Predictions of a model fitted to DFT for materials that may not exist (not simulated directly)

When yttrium incorporated on the aluminum sublattice (YAl) in MgAl<sub>2</sub>C<sub>2</sub> [No. 164] is calculated with ML-r2SCAN with HSE06 band edges (remark: further charges may be stable), the transition level above valence band (+1/0) is 0.05 eV.

When P-3m1 SnSe2(0001) on I4/mmm PbF4(001) is calculated with ML-r2SCAN+rVV10 with HSE06 band edges, the valence offset (film less substrate) is 3.52 eV.

When Sr vacancy in Sr2BiI [R-3m] is calculated with ML-DFT-HSE06 (remark: further charges may be stable), the transition level above valence band (0/-1) is 0.34 eV.

We ran ML-r2SCAN+rVV10 on amorphous HfO<sub>2</sub>-La<sub>2</sub>O<sub>3</sub> (32.5 mol% La<sub>2</sub>O<sub>3</sub>, balance HfO<sub>2</sub>) (remark: a learned potential made the glass) and found that its Young's modulus is 105 GPa.

We ran ML-r2SCAN+rVV10 on P63/mmc Nb4AlC3(0001) on P-4m2 HgCdTe2(112) [zincblende (110)] (remark: this method failed a lab check) and found that its work of separation is 2.35 J/m².

We ran ML-DFT-PBEsol on Mn<sub>5</sub>Zn<sub>5</sub>Ni<sub>6</sub>Au<sub>2</sub>(011) surface [No. 6] and found that its work function is 4.47 eV.

When Li<sub>5</sub>Br<sub>8</sub> [No. 12] is calculated with ML-DFT-HSE06, the predicted band gap is 1.41 eV.

We ran ML-r2SCAN+U on LuAl<sub>4</sub>InMoO<sub>12</sub> [No. 198] (remark: without LO-TO splitting) and found that its highest zone-center phonon is 895 cm⁻¹.

We ran ML-DFT-HSE06 on Rb<sub>2</sub>AgRu<sub>3</sub>F<sub>12</sub> [No. 166] and found that its predicted band gap is 0.88 eV.

We ran ML-r2SCAN+rVV10 on NbMo<sub>2</sub>Se<sub>4</sub>S<sub>2</sub> [No. 160] and found that its plasma frequency is 1.32 eV.

We ran ML-RPBE on Y<sub>5</sub>Si<sub>3</sub>(0001) surface [No. 193] and found that its adsorption energy of H by RPBE is -1.11 eV.

We ran ML-r2SCAN+rVV10 on Na<sub>7</sub>AgPt<sub>4</sub>Te<sub>8</sub> [No. 8] and found that its formation energy is -0.67 eV per atom.

When Cs<sub>4</sub>Ca<sub>3</sub>Ag<sub>3</sub>Sb<sub>3</sub>As<sub>6</sub> [No. 62] is calculated with ML-r2SCAN+rVV10, the electron effective mass is 0.58 electron masses.

We ran ML-r2SCAN+rVV10 on amorphous ZnO/GeO<sub>2</sub>-doped SnO<sub>2</sub> (12 mol% ZnO and 9 mol% GeO<sub>2</sub>) (remark: a learned potential made the glass) and found that its Young's modulus is 120 GPa.

We ran ML-DFT-r2SCAN on the In–Y exchange defect in YIn<sub>2</sub> [No. 191] (charge: 0) and found that its energy to exchange two nearby atoms is 2.40 eV.

When Ti<sub>3</sub>Ta<sub>2</sub>C<sub>5</sub>(10-110) surface [No. 166] is calculated with ML-DFT-r2SCAN, the adsorption energy of CO by r2SCAN is -0.92 eV.

When amorphous Sn<sub>0.65</sub>Y<sub>0.18</sub>La<sub>0.17</sub>O<sub>x</sub>N<sub>y</sub> (N/(N+O) = 0.48) is calculated with ML-r2SCAN+rVV10 (remark: a learned potential made the glass), the formation energy is -1.60 eV/atom.

When a dilute Y dopant in Ge (germanium) [No. 166] is calculated with ML-r2SCAN+rVV10, the heat of solution from its element is 0.22 eV.

When Ag<sub>3</sub>NbTe<sub>2</sub>S<sub>2</sub>(010) surface [No. 35] (from the bulk band edges) is calculated with ML-DFT-HSE06, the ionization energy is 4.91 eV.

We ran ML-r2SCAN+rVV10 with HSE06 band edges on a native lanthanum interstitial (La<sub>i</sub>) in LaCrS<sub>3</sub> [No. 62] (remark: further charges may be stable) and found that its transition level above valence band (+1/0) is 1.20 eV.

We ran ML-DFT-r2SCAN on Zr<sub>3</sub>Cu<sub>6</sub>Ni<sub>2</sub>B<sub>3</sub>Au<sub>3</sub>(111) surface [No. 123] and found that its work function is 4.35 eV.

When the (31-3) surface of Ga3AsTe2Se [Cm] is calculated with ML-DFT-r2SCAN, the ionization energy is 5.48 eV.

When SrAl<sub>2</sub>Ge<sub>2</sub>(0001) surface [No. 164] is calculated with ML-RPBE, the adsorption energy of H by RPBE is 0.23 eV.

When F vacancy in ScF3 [P-3c1] is calculated with ML-DFT-HSE06 (remark: further charges may be stable), the transition level above valence band (+1/0) is 7.63 eV.